Calculated results with some random noise added

| compound | space group | case | theory | remark | result |
|---|---|---|---|---|---|
| alpha-aluminum(III) oxide | - | La$_{Al}$–La$_{Al}$ center | approximate HSE06 | - | transition level above valence band (+1/0) 1.38 eV |
| diamond cubic Si | Fd-3m | Sn on Si's site next to interstitial Cu | approximate HSE06 | - | transition level above valence band (+1/0) 1.51 eV |
| monoclinic zirconium(IV) oxide | - | Hf$_{Zr}$–La$_{Zr}$ center | approximate HSE06 | the host may rearrange around Hf_Zr–La_Zr(+1) | transition level above valence band (+1/0) 0.19 eV |
| alpha-quartz silicon(IV) oxide | - | B$_{Si}$–B$_{Si}$ center | approximate HSE06 | - | transition level above valence band (-1/-2) 3.52 eV |